Machine-learning estimates for real and hypothetical materials (not calculations):

crystal & symmetry & system & method & remark & result \\
\hline
tetragonal Ca$_2$MgAg$_3$Ir$_4$ & P$\bar{4}$m2, #115 & - & ML-r2SCAN meta-GGA & - & formation energy per atom -0.14 eV per atom \\
SnTiO4 & Cmmm & interstitial H, in the growth that favours it most & ML-r2SCAN with HSE06 band edges & further charges may be stable & formation energy ΔE$_f$ with the Fermi level at the center of the bandgap -0.36 eV \\
YGa$_2$–germanium (100) interface & - & - & ML-r2SCAN meta-GGA & - & areal energy density of the interface 0.34 J m-2 \\
trigonal Mg$_6$GaAl & P3m1, #156 & (11$\bar{2}$0) face & ML-r2SCAN meta-GGA & - & surface formation energy 0.69 J m-2 \\